GaAsSb (Sb content 31.25%)/AlAsP (P content 81.25%) on InP(001) | ML-HSE06 + spin-orbit coupling (remark: this method failed a lab check) | valence band step from the second layer to the first layer: 0.93 eV
amorphous Zn0.7Sc0.3O1.15/single-layer WSe2 | ML-r2SCAN with hybrid band edges (remark: a learned potential made the glass; this method failed a lab check) | ΔEc (barrier for electrons): 0.68 eV
O-terminated diamond(110)/IrSn interface | ML-r2SCAN meta-GGA | interfacial energy γ: 1.71 J/m2
Mo3Fe2SiC in Fd-3m | ML-r2SCAN meta-GGA | shear modulus: 137 GPa